Approximate values from a learned model for materials that may not exist:

With ML-r2SCAN+rVV10, we obtain for Na3YSb2Te6 in No. 12 an average electron effective mass of 0.39 m₀. Calculations on Rb3CuTe2 in No. 4 (at 300 K) with ML-r2SCAN+rVV10 yield a κ_L (isotopically pure) of 0.39 W/m·K. Calculations on Ga3Ni12Pt16Se in No. 187 with ML-r²SCAN yield a formation energy of -0.20 eV atom⁻¹. With ML-r2SCAN+rVV10, we obtain for amorphous Si0.56B0.2Ca0.2Li0.04O1.64 (remark: a learned potential made the glass) a formation energy per atom (E_form) of -2.96 eV atom⁻¹. With ML-r²SCAN, we obtain for Ti3Tc2Pd in No. 164 a predicted energy gap of 0.00 eV. Calculations on AgHgSeBr in No. 51 with ML-r²SCAN yield a r2SCAN-calculated ε_inf of 5.82. Calculations on the (110) AlBe2 surface in No. 139 with ML-r²SCAN yield a workfunction of 4.42 eV. With ML-r2SCAN+rVV10 with HSE06 band edges, we obtain for R-3m Bi(01-12) on P63/mmc MoS2(0001) (remark: this method failed a lab check) a Schottky barrier to the conduction band of 0.30 eV. With ML-r²SCAN, we obtain for the (110) surface of MnFe15 in Pm-3m a r²SCAN adsorption energy of H of -0.81 eV. With ML-HSE06 with spin-orbit coupling, we obtain for LaBiSbO6 in Cmc21 a predicted energy gap of 0.81 eV. Calculations on a substitutional In impurity at the Si site in Si3N4 in No. 176 (in the growth that favours it most) with ML-r2SCAN with HSE06 band edges (remark: further charges may be stable) yield a formation energy with the Fermi level at midgap of 2.59 eV. With ML-r²SCAN, we obtain for Ba2Zn2Te4O11Br2 in No. 12 a hole eff. mass of 3.9 m₀.